Machine-learning estimates, not calculations

crystal & theory & remark & work of separation (WoS) [J/m2] \\
\hline
Pm-3m Ti3AlN(100) on Fm-3m NaI(100) & ML-predicted r2SCAN+rVV10 & this method failed a lab check: work of separation & 0.4 \\
R-3 Pd20Te7(01-12) on Pnma Pt3Ge2(001) & ML-predicted r2SCAN+rVV10 & - & 2.2 \\
ScPt (110) with an YNi2 (110) overlayer & ML-predicted r2SCAN+rVV10 & - & 3 \\
TiAl3 (101) with a Ti8C5 (01-15) overlayer & ML-predicted r2SCAN+rVV10 & - & 3.6 \\
Pm-3m LaMg(110) on Fd-3m LaRu2(100) & ML-predicted r2SCAN+rVV10 & - & 2.7 \\
KYS2 (0001) with a TiAlN2 (110) [rock salt (100)] overlayer & ML-predicted r2SCAN+rVV10 & this method failed a lab check: work of separation & 0.1 \\
Pm-3m Ti3AlC(110) on P4/mbm Ta3B2(111) & ML-predicted r2SCAN+rVV10 & - & 5 \\
CaSnF6 (01-12) with a Pt2Si (100) overlayer & ML-predicted r2SCAN+rVV10 & this method failed a lab check: work of separation & 0.5 \\
SrMoO4 (001) with a MgPd (111) overlayer & ML-predicted r2SCAN+rVV10 & this method failed a lab check: work of separation & 0.9 \\
PbSe (110) with a rock-salt NbN (100) overlayer & ML-predicted r2SCAN+rVV10 & this method failed a lab check: work of separation & 1.1 \\
Co2B (211) with a Fe2B (001) overlayer & ML-predicted r2SCAN+rVV10 & - & 4.7 \\
Fm-3m Th(111) on P42/mnm MgF2(110) & ML-predicted r2SCAN+rVV10 & this method failed a lab check: work of separation & 0.9 \\
Ba3SnO (110) with a NbIr3 (110) overlayer & ML-predicted r2SCAN+rVV10 & - & 2.1 \\
Fd-3m Ge(110) on Fm-3m NaCl(110) & ML-predicted r2SCAN+rVV10 & - & 0.6 \\
Al (111) with a CoPt (100) overlayer & ML-predicted r2SCAN+rVV10 & - & 4.4 \\
TaNi3 (001) with an IrO2 (110) overlayer & ML-predicted r2SCAN+rVV10 & - & 3.1 \\
Mg3BN3 (10-12) with a Nb3S4 (11-20) overlayer & ML-predicted r2SCAN+rVV10 & this method failed a lab check: work of separation & 2 \\
cubic ZnS (110) with a Nb3Sn (110) overlayer & ML-predicted r2SCAN+rVV10 & this method failed a lab check: work of separation & 2.6 \\
Cmc21 MoP2(111) on P-31c Ti6O(0001) & ML-predicted r2SCAN+rVV10 & - & 4.4 \\
Ba2ZnBi2 (110) with an YGe (010) overlayer & ML-predicted r2SCAN+rVV10 & this method failed a lab check: work of separation & 0.8 \\
Pnnm In4Se3(010) on Pm-3m ScF3(100) & ML-predicted r2SCAN+rVV10 & - & 0.3 \\
NiTe2 (0001) with a ZrTe5 (010) overlayer & ML-predicted r2SCAN+rVV10 & - & 0.3 \\
ZnF2 (100) with a Cu3Al (100) overlayer & ML-predicted r2SCAN+rVV10 & this method failed a lab check: work of separation & 1.1 \\
LaPd3 (100) with a Pt2Si (100) overlayer & ML-predicted r2SCAN+rVV10 & - & 3.2 \\